ML estimates for materials that may not exist.

thallium cerium sulfide TlCeS2 [I4/m]
functional: ML-HSE06 with spin-orbit coupling
estimated band-gap energy: 2.56 eV

titanium copper germanide TiCu2Ge2 [P-1]
functional: ML-DFT (r2SCAN)
ωp: 3.01 eV

Li3TlCl6 [R3], (0001) surface, from the bulk band edges
functional: ML-DFT (r2SCAN)
valence band maximum below the vacuum level: 8.39 eV

La0.7Si0.3O1.65 on Ge
functional: ML-r2SCAN with hybrid band edges
remark: a learned potential made the glass; this method failed a lab check
ΔEc (barrier for electrons): 3.24 eV

Bi2Hg2Cd2Te5S9 [Cc]
functional: ML-r2SCAN+rVV10
isotopically pure average lattice thermal conductivity at 300 K (r2SCAN, BTE): 0.45 W m⁻¹ K⁻¹

cubic ScPt(110) on top of rhombohedral Sb2Te3(0001)
functional: ML-r2SCAN+rVV10 with HSE06 band edges
remark: this method failed a lab check
n-SBH: -0.25 eV

V3Se2 [Aem2], Se and V on each other's sites, charge: 0
functional: ML-DFT (r2SCAN)
energy cost of swapping two nearby atoms: 4.32 eV

tetragonal CdSnP2(110)/CdSb-type ZnAs(010) interface
functional: ML-r2SCAN+rVV10 with HSE06 band edges
valence band offset (film relative to the substrate): -0.49 eV

copper scandium chromium sulfide CuScCr4S8 [F-43m]
functional: ML-hybrid DFT (HSE06)
estimated band-gap energy: 1.91 eV

C14H18O8 [P21], (10-1) surface, from the bulk band edges
functional: ML-hybrid DFT (HSE06)
valence band maximum below the vacuum level: 6.85 eV

GaAs/InGaP (In content 37.5%) on a (001) GaAs0.75P0.25 substrate
functional: ML-HSE06 with spin–orbit coupling
remark: this method failed a lab check
valence band offset (first layer relative to the second layer): 0.50 eV

largely disordered CaW on amorphous HfO2
functional: ML-DFT (r2SCAN)
remark: a learned potential made the glass
ideal work of separation with unrelaxed surfaces: 3.50 J/m²

intermetallic Ru3Ni [P63/mmc], (0001) surface
functional: an ML model of the study of adsorption in HSE06 (starting from r2SCAN's structures)
H adsorption energy (HSE06): -0.78 eV

intermetallic IrAg [Pm-3m]
functional: ML-DFT (r2SCAN)
room-temperature resistivity: 10.2 micro-ohm cm

cobalt iron selenide CoFeSe2 [P-4m2], (210) surface, from the bulk band edges
functional: ML-r2SCAN+rVV10
valence band maximum below the vacuum level: 5.37 eV

PaSc3Nd3NaO12 [C2/c]
functional: ML-r2SCAN+rVV10
me*: 23.1 m0